ML-r2SCAN meta-GGA gives BaMg9Ga6Fe [P-3m1] a bulk modulus B_0 of 48.1 GPa. ML-r2SCAN+rVV10 gives SrPb2CrO6 [P21/c] a bulk modulus B_0 of 48.3 GPa. ML-r2SCAN meta-GGA predicts that Rb2PuO5 [P4/mmm] has a bulk modulus B_0 of 37.2 GPa. ML-r2SCAN meta-GGA gives Ca3LaCo6Ge4Ir2 [P4mm] a bulk modulus B_0 of 87 GPa. ML-r2SCAN+rVV10 predicts that Ba2TiSiP4 [C2] has a bulk modulus B_0 of 52 GPa. ML-r2SCAN meta-GGA predicts that CuRh4Ir [Pmmm] has a bulk modulus B_0 of 270 GPa. ML-r2SCAN+rVV10 predicts that Cu2ZrS3 [P21/m] has a bulk modulus B_0 of 42.9 GPa. ML-r2SCAN+rVV10 gives C9H5N3S [P-1] a bulk modulus B_0 of 13.0 GPa. ML-r2SCAN meta-GGA predicts that VMn3As4 [Pm] has a bulk modulus B_0 of 70 GPa. ML-r2SCAN+rVV10 gives CaYSbTe [P4/mmm] a bulk modulus B_0 of 53 GPa. ML-r2SCAN meta-GGA predicts that Sc4CoSi8 [Pmm2] has a bulk modulus B_0 of 106 GPa. ML-r2SCAN meta-GGA predicts that Y3Mn2Ru7 [R-3m] has a bulk modulus B_0 of 164 GPa.